Surrogate-model predictions

Ge(111) [Fd-3m] on Ba2PCl(0001) [R-3m]; estimated r2SCAN+rVV10; work of separation: 0.68 J/m^2
P63/mmc V2GaC(10-10) on Im-3m Cr(110); estimated r2SCAN+rVV10; work of separation: 3.26 J/m^2
PdTe(10-10) [P63/mmc] on HfSiS(001) [P4/nmm]; estimated r2SCAN+rVV10; work of separation: 0.36 J/m^2
Pt(111) [Fm-3m] on Rb2PbCl6(110) [Fm-3m]; estimated r2SCAN+rVV10 (remark: this method failed a lab check: work of separation); work of separation: 0.87 J/m^2
HfB12(110) [Fm-3m] on Ru2Si(010) [Pnma]; estimated r2SCAN+rVV10; work of separation: 5.15 J/m^2
Sb2Te(0001) [P-3m1] on Ca4P2O(001) [I4/mmm]; estimated r2SCAN+rVV10 (remark: this method failed a lab check: work of separation); work of separation: 0.42 J/m^2
TiB2(10-12) [P6/mmm] on SrS2(100) [I4/mcm]; estimated r2SCAN+rVV10 (remark: this method failed a lab check: work of separation); work of separation: 3.2 J/m^2
KDyS2(10-14) [R-3m] on SiGe(110) [F-43m]; estimated r2SCAN+rVV10; work of separation: 0.76 J/m^2
Hf2Si(101) [I4/mcm] on Ti3SiC2(0001) [P63/mmc]; estimated r2SCAN+rVV10; work of separation: 3.71 J/m^2
CuGaS2(101) [I-42d] on BaSnO3(110) [Pm-3m]; estimated r2SCAN+rVV10; work of separation: 1.36 J/m^2
YMg(111) [Pm-3m] on NiSi2(110) [Fm-3m]; estimated r2SCAN+rVV10; work of separation: 2.42 J/m^2
I4/mcm W5Si3(110) on Cmcm YGe(111); estimated r2SCAN+rVV10; work of separation: 2.79 J/m^2
YbPd(110) [Pm-3m] on SrGa4O7(001) [C2/c]; estimated r2SCAN+rVV10 (remark: this method failed a lab check: work of separation); work of separation: 2.26 J/m^2
Zr(0001)–ScB2(10−11) interface; estimated r2SCAN+rVV10 (remark: this method has passed no lab check, and failed one on pairs that react); work of separation: 3.6 J/m^2
MoSi2(110) [I4/mmm] on In(101) [I4/mmm]; estimated r2SCAN+rVV10; work of separation: 1.68 J/m^2
RuIn3(101) [P42/mnm] on GeS(001) [Pnma]; estimated r2SCAN+rVV10; work of separation: 1.21 J/m^2